Estimated by a model fitted to DFT

formula & case & method & remark & transition level ε(+/0) measured from the VBM [eV] \\
\hline
hexagonal gallium nitride & Ga_N-Cu_i associate & ML-predicted HSE06 & shallow levels aren't counted & 1.86 \\